README: all listed values are machine-learned estimates of what the stated method would give and should not be cited as calculations or measurements. Some random noise has been added.

Entry for palladium(111) on strontium stannate (001) with 5.4 Cr atoms per square nanometre between them (remark: this method failed a lab check: a work of adhesion's change between two substrates): surrogate r2SCAN+rVV10 relaxed film-substrate work of separation = 2.62 J m⁻².
We consider cadmium(0001) in contact with B-terminated aluminum diboride (0001) across an interface containing Si impurities at 1.3e15 cm⁻² (remark: not checked against measurements), for which the surrogate DFT (r2SCAN) relaxed adhesion energy (work per area to split the interface, minimized over which surface keeps the impurity) is about 0.5 J m⁻².
The entry for sodium(110) on Sn-terminated zirconium tin carbide (0001) with Al at 1.50 monolayer coverage between them (remark: not checked against measurements) records the surrogate DFT (r2SCAN) relaxed interfacial work of separation as 0.92 J m⁻².
Property: work of separation (relaxed separated slabs minus the joined interface, per unit area, with the impurity on its preferred side); system: gold(001) in contact with PtCoO2(01-12) across an interface containing 1.3e15 B atoms per square centimetre (remark: this method has passed no lab check, and failed one on pairs that react); surrogate r2SCAN+rVV10 value: 1.6 J m⁻².
Note on nickel(111)/iridium oxide (110) with 10.0 atoms/nm² of B between film and substrate (remark: this method has passed no lab check, and failed one on pairs that react): relaxed separation energy per unit area with surrogate r2SCAN+rVV10 is about 3.89 J m⁻².
The surrogate r2SCAN+rVV10 functional places the relaxed work of adhesion for an overlayer of platinum(001) on bismuth oxychloride (001) with 2.6 atoms of F per square nanometre at the buried interface (remark: this method failed a lab check: a work of adhesion's change between two substrates) at 0.70 J m⁻².
For the molybdenum(110)/vanadium monoboride (101) interface with 8.1 S atoms per square nanometre (remark: not checked against measurements), the relaxed separation work expected from surrogate DFT (r2SCAN) is 1.01 J m⁻².
Within the surrogate r2SCAN+rVV10 approximation, the work of separation (relaxed, with the impurity staying on whichever surface gives the lower energy) for the silver(001)-on-tin dioxide (101) interface carrying an amount of C equivalent to 1.05 ML (remark: this method failed a lab check: a work of adhesion's change between two substrates) takes the value 0.7 J m⁻².
This section concerns gold(001)/cobalt monosilicide (110) with 4.9 atoms/nm² of O between film and substrate (remark: this method has passed no lab check, and failed one on pairs that react), whose relaxed work of separation (cost per unit area of detaching the film, with the impurity on the more favourable face) in surrogate r2SCAN+rVV10 is 1.1 J m⁻².
Here the work of separation after relaxation for a layer of ruthenium aluminide (110) on a substrate of baddeleyite-structured zirconia(111) with 0.62 ML of Mn sandwiched between them (remark: this method failed a lab check: a work of adhesion's change between two substrates) is given by surrogate r2SCAN+rVV10 as about 2.4 J m⁻².
Checked the surrogate r2SCAN+rVV10 relaxed separation work (lower of the values for leaving the impurity on the film or on the substrate) for copper(001)/ZrO2-terminated barium zirconate (001) with 8.0 atoms of N per square nanometre between film and substrate (remark: this method failed a lab check: a work of adhesion's change between two substrates) and got about 0.24 J m⁻².
Result for copper(111) on tantalum(V) nitride (011) with an amount of Cl equivalent to 0.56 ML where the two meet (remark: not checked against measurements), surrogate DFT (r2SCAN) level, film-substrate work of separation (including relaxation, with the impurity remaining on the surface where it is more stable): about 0.1 J m⁻².
Modelling ruthenium aluminide (110) in contact with Y-terminated yttrium diboride (11-21) across an interface containing N at a dose of 3.5e14 cm^-2 (remark: not checked against measurements) with surrogate DFT (r2SCAN), one finds that the work of separation after relaxation is 1.5 J m⁻².
Here the relaxed work of separation (impurity left on the energetically preferred surface) for the tin(100)/cobalt disilicide (111) interface with an amount of O equivalent to 0.42 ML (remark: this method has passed no lab check, and failed one on pairs that react) is given by surrogate r2SCAN+rVV10 as about 1.69 J m⁻².
In the case of tantalum monoboride (111) covered first with S at an areal density of 5.7 nm^-2 and then with nickel monoaluminide (110) (remark: not checked against measurements), the film-substrate work of separation (including relaxation, with the impurity remaining on the surface where it is more stable) from surrogate DFT (r2SCAN) is about 0.2 J m⁻².
The value we adopt for the surrogate r2SCAN+rVV10 relaxed work of separation (impurity left on the energetically preferred surface) of β-silicon nitride-structured silicon nitride (0001) covered first with 0.60 ML of N and then with rhodium(001) (remark: this method failed its lab check) is about 2.0 J m⁻².
At the surrogate r2SCAN+rVV10 level, the interfacial work of separation for the interface between gold(001) and ditungsten carbide (101) containing 8.2 Si atoms per square nanometre (remark: this method has passed no lab check, and failed one on pairs that react) is about 2.6 J m⁻².
